{"formula": "film of Cu₂ZnGeS₄(001) on Ag₂BaGeS₄(001), fit 2", "xc": "ML-r2SCAN+rVV10", "interfacial dipole energy [eV]": 0.3}
{"formula": "orthorhombic Bi₂Na₈Te", "sg": "Immm, #71", "xc": "ML-r2SCAN shifted to the HSE06 gap + SOC", "energy at which direct absorption first reaches 10 per micrometre [eV]": 1.7}
{"formula": "Fm-3m TiC(100) on P63mc AlN(10-10)", "xc": "ML-r2SCAN+rVV10 with HSE06 band edges", "remark": "this method failed a lab check", "Schottky barrier Φp [eV]": 2.6}
{"formula": "monoclinic Be₂GdGe₂N₅", "sg": "P2₁, #4", "xc": "ML-r²SCAN", "atomic volume [A^3/atom]": 11}
{"formula": "amorphous Ta59Zr23Al18 oxide", "xc": "ML-r2SCAN+rVV10", "remark": "a learned potential made the glass", "mean bond length [Å]": 1.99}
{"formula": "CrMn5Th2", "sg": "P-31m", "xc": "ML-r²SCAN", "T_vis of a 10 nm film [%]": 20}
{"formula": "tetragonal ordered BeSn₀.₅Si₀.₅Sb₂", "sg": "I4̄, #82", "xc": "ML-HSE06", "ρ_calc [g/cc]": 5.1}
{"formula": "orthorhombic BGe₄Mo₂₇Pd₃", "sg": "Pmmm, #47", "xc": "ML-r²SCAN", "total density of states (TDOS) at EF [per eV per atom]": 0.51}